Estimates, from a fitted model

For each compound: ML-estimated fundamental band gap [eV]; ML-estimated melting temperature [K]; ML-estimated coefficient of thermal conductivity [W/(cm K)]; ML-estimated formation energy [eV per atom]; ML-estimated modulus of elasticity [GPa]
Rb3Pr2Si2FeS10, 1.94 1300 0.009 -1.6 39.9
Rb3NaYI6Br, 4.12 850 0.0043 -1.7 16.4
CuCl1.9Br0.1, 2.21 590 0.016 -0.73 21.0
SrTm2Hf2O8, 5.67 2500 0.019 -3.8 218
BiSCl0.96I0.04, 1.87 810 0.009 -0.69 36.5
K5Eu3Dy2Ge3S16, 1.88 1300 0.012 -1.6 42.5
ZnGeSb2, 0.54 770 0.074 -0.08 72
Pb0.87Ge0.13Se, 0.24 1200 0.010 -0.46 62
Zn0.92Cd0.08Te, 2.21 1400 0.053 -0.59 58
K2PdBr3.65Cl0.35, 1.74 730 0.010 -1.4 18.1
Mg4AlSe7, 2.63 1300 0.015 -1.2 57
Ba2Er0.04Sc0.96TaO6, 4.43 2800 0.046 -3.6 249
SmFe2InO6 (space group #62), 1.85 1800 0.042 -2.3 199
Ca3Si3SnO10, 5.01 1500 0.018 -3.1 96
Li2Hf2MgGeSe8, 1.66 1200 0.009 -1.3 56
Zn2GeS4 (space group #62), 2.92 1300 0.030 -0.78 70